# Surrogate-model predictions for possibly hypothetical materials (not first-principles results)

junction between AlSb0.3125As0.6875 and Ga0.4375Al0.5625Sb, (001) orientation, at the in-plane lattice constant of InAs; ML-HSE06 with spin–orbit coupling (remark: this method failed a lab check); valence band lineup (AlAs0.6875Sb0.3125 measured from Al0.5625Ga0.4375Sb) -0.42 eV
junction between Ga0.875In0.125As and Ge0.78125Si0.21875, (001) orientation, at the in-plane lattice constant of Ge; ML-HSE06 with spin–orbit coupling (remark: this method failed a lab check); valence band lineup (In0.125Ga0.875As measured from Si0.21875Ge0.78125) -0.35 eV